These calculated values have been blurred a little, so none is exact

compound	symmetry	case	functional	remark	result
3C-SiC	-	complex of the silicon vacancy and boron incorporated on the carbon sublattice	approximate HSE06	B_C–v_Si(0) can rearrange into a lower defect; B_C–v_Si(-1) can rearrange into a lower defect	(0/−1) acceptor level above the valence band 1.22 eV
alpha-Al2O3	R-3c	N on O's site next to Y on Al's site	approximate HSE06	the host may rearrange around N_O–Y_Al(+3)	(+3/+1) transition level above the valence band 1.03 eV
HfO2	P21/c	Zr migration by the interstitial mechanism, monoclinic, charge +4	approximate r2SCAN	-	E_mig along [1 0 0] 2.65 eV
zircon-type ZrSiO4	-	Li(i) diffusion, +1 charge state	approximate r2SCAN	-	E_mig along [0 0 1] 0.25 eV
wurtzite GaN	P63mc	Be on Ga's site next to interstitial Li	approximate HSE06	-	binding energy (neutral pair from neutral constituents, positive means attraction) 3.5 eV
beta-Si3N4	-	complex of silicon on the nitrogen site and hafnium incorporated on the silicon sublattice	approximate HSE06	-	binding energy (Hf(Si)⁻¹ + Si(N)⁻¹ -> (Hf(Si)-Si(N))⁻², positive means attraction) -0.24 eV
m-ZrO2	-	complex of scandium incorporated on the zirconium sublattice and magnesium incorporated on the zirconium sublattice	approximate HSE06	-	binding energy (Mg(Zr)⁻² + Sc(Zr)⁻¹ -> (Mg(Zr)-Sc(Zr))⁻³, positive means attraction) -0.52 eV
BN	F-43m	interstitial H next to interstitial H	approximate HSE06	-	binding energy (neutral pair from neutral constituents, positive means attraction) 3.68 eV
anatase TiO2	-	complex of nitrogen incorporated on the oxygen sublattice and magnesium incorporated on the titanium sublattice	approximate HSE06	Mg_Ti–N_O(+5) has rearranged away from the named sites; Mg_Ti–N_O(+5) may not be converged; the host may rearrange around N_O(+7); N_O(+7) may not be converged	binding energy (Mg(Ti)⁻² + N(O)⁺⁷ -> (Mg(Ti)-N(O))⁺⁵, positive means attraction) 2.43 eV
InGaZnO4	P2/m	complex of the gallium vacancy and zinc on the gallium site, an ordered alloy	approximate HSE06	Zn_Ga–v_Ga(-4) may not be converged	(−3/−4) transition level above the valence band 1.82 eV
zincblende GaSb	-	O(i) diffusion, neutral	approximate r2SCAN	-	migration barrier for 3D percolation 0.92 eV
wurtzite ZnO	P6_3mc	complex of a hydrogen interstitial and nitrogen incorporated on the oxygen sublattice	approximate HSE06	-	binding energy (N(O)⁻¹ + H(i)⁺¹ -> (N(O)-H(i))⁰, positive means attraction) 1.55 eV
ZnS	F-43m	Ca migration by the interstitial mechanism, zinc-blende, charge +2	approximate r2SCAN	-	migration barrier for 3D percolation 0.73 eV
zincblende InP	-	Al(i) diffusion, +3 charge state	approximate r2SCAN	-	migration barrier for 3D percolation 1.71 eV
β-Ga2O3	-	complex of the gallium vacancy and fluorine incorporated on the oxygen sublattice	approximate HSE06	v_Ga can rearrange into a lower defect	binding energy (F(O)⁺¹ + V(Ga)⁻¹ -> (F(O)-V(Ga))⁰, positive means attraction) 1.37 eV
ordered Hf0.5Zr0.5O2	Pc	complex of the oxygen vacancy and aluminum incorporated on the zirconium sublattice, an ordered alloy	approximate HSE06	-	binding energy (Al(Zr)⁻¹ + V(O)⁰ -> (Al(Zr)-V(O))⁻¹, positive means attraction) 0.03 eV
zinc-blende GaP	F-43m	Cd on Ga's site next to Si on Ga's site	approximate HSE06	-	binding energy (EF at the CBM, positive means attraction) 0.49 eV
molybdenite (MoS2)	P6_3/mmc	complex of phosphorus incorporated on the sulfur sublattice and niobium incorporated on the molybdenum sublattice	approximate HSE06	-	binding energy (EF at the VBM, positive means attraction) -0.27 eV
zincblende AlAs	F-43m	complex of the aluminum vacancy and tellurium incorporated on the arsenic sublattice	approximate HSE06	v_Al can rearrange into a lower defect	binding energy (EF at midgap, positive means attraction) 1.34 eV
c-BAs	-	complex of arsenic on the boron site and arsenic on the boron site	approximate HSE06	-	binding energy (As(B)⁰ + As(B)⁺¹ -> (As(B)-As(B))⁺¹, positive means attraction) 0.32 eV
bixbyite In2O3	-	complex of interstitial oxygen and interstitial oxygen	approximate HSE06	-	binding energy (O(i)⁻² + O(i)⁰ -> (O(i)-O(i))⁻², positive means attraction) -0.07 eV
quartz (SiO2)	P3_221	complex of nitrogen incorporated on the oxygen sublattice and nitrogen incorporated on the oxygen sublattice	approximate HSE06	-	binding energy (N(O)⁻¹ + N(O)⁻¹ -> (N(O)-N(O))⁻², positive means attraction) -1 eV
rhombohedral perovskite LaAlO3	-	lanthanum vacancy	approximate HSE06	-	(−2/−3) triple acceptor level above the valence band 0.6 eV
zircon-type HfSiO4	-	H(i) diffusion, +1 charge state	approximate r2SCAN	-	E_mig along [0 0 1] 1.37 eV
cubic diamond (C)	-	complex of interstitial carbon and boron at a substitutional site	approximate HSE06	-	binding energy (B(C)⁻¹ + C(i)⁺¹ + h⁺ -> (B(C)-C(i))⁺¹, positive means attraction) 2.65 eV
cubic Y2O3	-	complex of nitrogen incorporated on the oxygen sublattice and calcium incorporated on the yttrium sublattice	approximate HSE06	-	binding energy (Ca(Y)⁻¹ + N(O)⁺³ -> (Ca(Y)-N(O))⁺², positive means attraction) 1.96 eV
c-Si	-	complex of a nickel interstitial and carbon at a substitutional site	approximate HSE06	-	binding energy (EF at the VBM, positive means attraction) 0.34 eV
diamond-cubic Ge	-	complex of phosphorus at a substitutional site and boron at a substitutional site	approximate HSE06	-	binding energy (B(Ge)⁻¹ + P(Ge)⁺¹ -> (B(Ge)-P(Ge))⁰, positive means attraction) 0.22 eV